Estimates, from a fitted model

# ML-estimated conductivity effective mass of electrons [free electron masses]; ML-estimated Debye temperature Θ_D [kelvin]; ML-estimated highest zone-center phonon frequency [THz]
R-3m Bi2Te1.75Se1.071S0.119 | 0.097, 165, 5.24
Cs9RbP6Cl28 | 0.90, 157, 12.4
SbSnCl | 0.338, 187, 6.21
indium gallium beryllium oxide (InGaBe2O5) | 0.384, 593, 27.2
BeSnAs2 | 0.283, 347, 16.4
strontium zirconium titanium oxide (Sr3ZrTi2O9) | 0.95, 519, 23.4
MgSnAs2 | 0.081, 265, 8.99
Cd1.15In1.632Co0.068Sn0.15O4 | 0.229, 365, 19.4